Estimates from a network trained on simulations for real and hypothetical materials (not calculations)

## PbHf0.75Ti0.25O3/KNbO3 interface on a (001) SrTiO3 substrate
an ML model of a dielectric-dependent hybrid + SOC results
remark: this method failed a lab check
electron barrier from the first layer into the second: -1.12 eV